Neither calculated nor measured, every value below is a machine-learned model's estimate of what the named method would find. Some random noise has been added.

Using ML-estimated DFT-r2SCAN, we find that the segregation energy (best interface site versus semiconductor bulk, negative values favour pile-up) for a single Bi atom replacing Si at the interface that Si(110) forms with YGe (remark: an idealized interface) is about -1.7 eV.
Method: ML-estimated DFT-r2SCAN; property: dopant segregation energy; structure: Sn at a site normally held by Si sitting between the YB2 film and the Si(001) surface (remark: an idealized interface); value: -0.9 eV.
We consider the PdSn3 (relaxed from COD 1536193)/Si(001) interface with the Zr_i defect (remark: an idealized interface), for which the ML-estimated DFT-r2SCAN segregation energy per dopant atom is about -2.0 eV.
The ML-estimated DFT-r2SCAN number for the interface segregation energy of an extra F atom between lattice sites sitting between the Lu film and the Si(110) surface (remark: an idealized interface) is -4.2 eV.
We consider the ZrGe (FeB type)/Si(001) heterointerface hosting one C atom in an interstitial position (remark: an idealized interface), for which the ML-estimated DFT-r2SCAN dopant segregation energy (best interface site relative to the semiconductor interior, negative if the interface is preferred) is -3.37 eV.
Q: What is the ML-estimated DFT-r2SCAN dopant segregation energy (positive if the dopant prefers the semiconductor interior to every interface site) for one Ni atom in an interstitial position at the interface between Zr2Cu and Si(111) (remark: an idealized interface)? A: about -1.6 eV.
